Q: What does ML-r²SCAN with HSE06 band edges give for Se_As in monoclinic Ba₃Al₂As₄ in C2/c (remark: further charges may be stable)?
A: The E(+/0) - E_VBM is 1.6 eV.

Task: estimate the ML-hybrid DFT (HSE06) result for P on Si's site in Cu2HgSiTe2Se2 in C2 (remark: further charges may be stable).
Answer: E(+/0) - E_VBM 0.8 eV

Q: What does ML-hybrid DFT (HSE06) give for As_S in orthorhombic LaPS in Pnma (remark: further charges may be stable)?
A: The E(+/0) - E_VBM is 0.2 eV.

Task: estimate the ML-hybrid DFT (HSE06) result for N on O's site in TlBiTiO4 in P21/c (remark: further charges may be stable).
Answer: E(+/0) - E_VBM 0.7 eV